Calculated results with some random noise added

* C-type yttrium oxide, N-Ge pair (N_O–Ge_Y): approximate HSE (remark: Ge_Y–N_O(+5) may not be converged) (5+/4+) defect level above the top of the valence band 0.03 eV
* alpha-quartz GeO2 [P3121], Mg on Ge's site: approximate HSE (remark: the host may rearrange around Mg_Ge(+1); the host may rearrange around Mg_Ge(+2)) (2+/1+) defect level above the top of the valence band 1 eV
* wurtzite GaN [P63mc], B on Ga's site next to C on Ga's site: approximate HSE (2+/1+) defect level above the top of the valence band 0.31 eV
* alpha-quartz silica [P3₂21, no. 154], interstitial O: approximate HSE (1-/2-) defect level above the top of the valence band 4.8 eV
* zinc-blende Si₀.₅Ge₀.₅, O-F pair (Oᵢ–Fᵢ), modeled as an ordered alloy: approximate HSE (1+/1-) defect level above the top of the valence band 0.54 eV
* MgO (magnesium oxide), magnesium divacancy (V_Mg–V_Mg): approximate HSE (remark: v_Mg–v_Mg(0) can rearrange into a lower defect; the host may rearrange around v_Mg–v_Mg(0)) (0/2-) defect level above the top of the valence band 1.08 eV
* InGaZnO₄ (IGZO) [P2/m, no. 10], vacancy-Li pair (V_O–Li_Zn), modeled as an ordered alloy: approximate HSE (1+/1-) defect level above the top of the valence band 3.12 eV
* 4H-SiC [P63mc], F on C's site next to Sc on Si's site: approximate HSE (2+/1+) defect level above the top of the valence band 1.34 eV